According to ML-r²SCAN, a-Al₂₇.₁Mg₈.₈La₅.₈O₅₈.₂ (remark: a learned potential made the glass) has a static dielectric constant of 11.2. At the ML-r²SCAN level, a-AgGeTe (atomic ratio Ag:Ge:Te = 12:37:51) (remark: a learned potential made the glass) shows a static dielectric constant of 30.8. According to ML-r²SCAN, a-Sn₂₃.₂Si₄.₄Hf₄.₄In₁.₇O₆₆.₄ (remark: a learned potential made the glass) has a static dielectric constant of 13.8. According to ML-r²SCAN, a-Ta₂₀.₁Al₉.₇Mg₂.₆O₆₇.₅ (remark: a learned potential made the glass) has a static dielectric constant of 14.1. At the ML-r²SCAN level, a-B₂₄.₇Ti₁₂.₇O₆₂.₅ (remark: a learned potential made the glass) shows a static dielectric constant of 8.5. According to ML-r²SCAN, amorphous Al68Mg32 oxide (remark: a learned potential made the glass) has a static dielectric constant of 8.7. At the ML-r²SCAN level, a-AgSiS (atomic ratio Ag:Si:S = 54:33:13) (remark: a learned potential made the glass) shows a static dielectric constant of 18.8. According to ML-r²SCAN, amorphous Co81Bi19 oxide (remark: a learned potential made the glass) has a static dielectric constant of 16.7. According to ML-r²SCAN, a-Si–Ga–La–O–N (25.7 at.% Si, 8.8 at.% Ga, 2.2 at.% La, 53.8 at.% O and 9.5 at.% N) (remark: a learned potential made the glass) has a static dielectric constant of 6.96. According to ML-r²SCAN, amorphous Zr49Hf40Al11 oxide (remark: a learned potential made the glass) has a static dielectric constant of 20.4. At the ML-r²SCAN level, a-SiB₀.₉₁₃C₁.₃₀₄N₁.₁₃ (2.934 g/cc) (remark: a learned potential made the glass) shows a static dielectric constant of 10.9. At the ML-r²SCAN level, a-Al–Ge–Hf–O–N (21.5 at.% Al, 12.1 at.% Ge, 9.5 at.% Hf, 19.9 at.% O and 37 at.% N) (remark: a learned potential made the glass) shows a static dielectric constant of 13.7. According to ML-r²SCAN, a-Ca₁₄.₈Ta₁₃.₃Hf₇.₉O₆₄ (remark: a learned potential made the glass) has a static dielectric constant of 16.3. According to ML-r²SCAN, amorphous Ag22Ga11Te42Se25 (remark: a learned potential made the glass) has a static dielectric constant of 27.6. At the ML-r²SCAN level, a-Si₁₃.₅Al₁₁.₅Nb₈.₈O₆₆.₂ (remark: a learned potential made the glass) shows a static dielectric constant of 7.46. At the ML-r²SCAN level, a-Hf₂₅Ti₈.₃O₆₆.₇ (remark: a learned potential made the glass) shows a static dielectric constant of 21.3. According to ML-r²SCAN, a-Si₁₆.₃P₁₁.₈Al₃.₈O₆₈ (remark: a learned potential made the glass) has a static dielectric constant of 4.20. At the ML-r²SCAN level, a-Ta₁₁Zr₉.₈Ti₉.₄Ge₁.₃O₆₈.₅ (remark: a learned potential made the glass) shows a static dielectric constant of 21.9. At the ML-r²SCAN level, a-Si₂₉.₈Ba₂.₇Ge₁.₇O₆₅.₈ (remark: a learned potential made the glass) shows a static dielectric constant of 4.91. According to ML-r²SCAN, a-Si₁₅.₉Mg₁₅.₁Al₅.₆B₃.₂O₆₀.₂ (remark: a learned potential made the glass) has a static dielectric constant of 6.68. According to ML-r²SCAN, amorphous Te50Ba41La9 oxide (remark: a learned potential made the glass) has a static dielectric constant of 13.8. According to ML-r²SCAN, Sn0.63W0.23Mg0.14O2.09 glass (remark: a learned potential made the glass) has a static dielectric constant of 13.8. At the ML-r²SCAN level, a-La₂₆.₄Al₁₃.₆O₆₀ (remark: a learned potential made the glass) shows a static dielectric constant of 20.4. According to ML-r²SCAN, amorphous Hf71Mg22Ti7 oxynitride with 48% N (remark: a learned potential made the glass) has a static dielectric constant of 22.7.